Estimates, from a fitted model

# ML-estimated polycrystalline shear modulus [GPa]; ML-estimated Young's modulus [GPa]
Ti3GaC, 101 250
RbYbTe₂, 15.3 40
HfC₀.₈₈₃₈N₀.₀₉₈₂, 196 450
Nd2SrAl2O2.1Te4.9, 22.8 56
Ti₂SnSi, 64 160
Cu₂Ga₀.₁₅Ge₀.₈₅Se₃ (Imm2), 22.2 56
Yb₂Si, 25.4 63
Ce₂Y₆C₇, 44.4 110
ZnCRu₂Sb₂, 74 180
Cd2Sn, 16.3 43
Mg2Sn0.5Ge0.49Bi0.01 (Fm-3m), 38.7 90
HfPd₂, 46.6 130
Rb3SrBr5, 7.3 19
C₂Ir₃, 115 290
Na₀.₉₉Ca₀.₀₃₂Al₀.₉₆₈Mg₀.₀₁Si₂O₆, 85 200
In7Pt2.64Au0.36, 39.9 110